Surrogate-model predictions

Task: estimate the ML-predicted r2SCAN+rVV10 result for FeRh (110)/BaZnO2 (01-12) (remark: this method failed a lab check: work of separation).
Answer: work per unit area to separate the interface into two free surfaces 1.68 J m⁻²

Task: estimate the ML-predicted r2SCAN+rVV10 result for V (100)/NdZn (110).
Answer: work per unit area to separate the interface into two free surfaces 2.9 J m⁻²

Q: What does ML-predicted r2SCAN+rVV10 give for Fe3C (010)/YNi2 (111)?
A: The work per unit area to separate the interface into two free surfaces is 3.55 J m⁻².

Q: What does ML-predicted r2SCAN+rVV10 give for P4/mmm TiAlN2(001) [rock salt (100)] on F-43m SiC(100) (remark: this method failed a lab check: work of separation)?
A: The work per unit area to separate the interface into two free surfaces is 3.84 J m⁻².

Task: estimate the ML-predicted r2SCAN+rVV10 result for hexagonal La (0001)/Ni3Si (111).
Answer: work per unit area to separate the interface into two free surfaces 3.2 J m⁻²

Task: estimate the ML-predicted r2SCAN+rVV10 result for NbSi2 (0001)/ZrMo2 (111).
Answer: work per unit area to separate the interface into two free surfaces 4.87 J m⁻²

Task: estimate the ML-predicted r2SCAN+rVV10 result for VIr3 (110)/FeRh (100).
Answer: work per unit area to separate the interface into two free surfaces 5.6 J m⁻²

Task: estimate the ML-predicted r2SCAN+rVV10 result for Ca (001)/MgSiN2 (100) (remark: this method failed its lab check).
Answer: reversible work per unit area to separate the interface into two free surfaces 1.77 J m⁻²

Task: estimate the ML-predicted r2SCAN+rVV10 result for Nb3Te (111)/Mg2Si (111) (remark: this method failed a lab check: work of separation).
Answer: work per unit area to separate the interface into two free surfaces 2.55 J m⁻²

Q: What does ML-predicted r2SCAN+rVV10 give for Pm-3m VRh3(100) on P6/mmm LaCu2(0001)?
A: The work per unit area to separate the interface into two free surfaces is 3.82 J m⁻².

Q: What does ML-predicted r2SCAN+rVV10 give for ScPd3 (110)/Cu2GeSe3 (010) (remark: this method failed a lab check: work of separation)?
A: The work per unit area to separate the interface into two free surfaces is 2.3 J m⁻².

Q: What does ML-predicted r2SCAN+rVV10 give for Pm-3m SrMg(110) on R32 Ni3Se2(10-11)?
A: The work per unit area to separate the interface into two free surfaces is 1.7 J m⁻².

Task: estimate the ML-predicted r2SCAN+rVV10 result for HoS (100)/LaSeF (10-14) (remark: this method failed a lab check: work of separation).
Answer: work per unit area to separate the interface into two free surfaces 1.05 J m⁻²

Task: estimate the ML-predicted r2SCAN+rVV10 result for K2PtCl4 (001)/BaS3 (001).
Answer: work per unit area to separate the interface into two free surfaces 0.22 J m⁻²

Task: estimate the ML-predicted r2SCAN+rVV10 result for Si2N2O (110)/BAs (110).
Answer: work per unit area to separate the interface into two free surfaces 1.83 J m⁻²

Task: estimate the ML-predicted r2SCAN+rVV10 result for Pm-3m Ti3AlC(100) on C2/m TiO(20-1).
Answer: work per unit area to separate the interface into two free surfaces 4.32 J m⁻²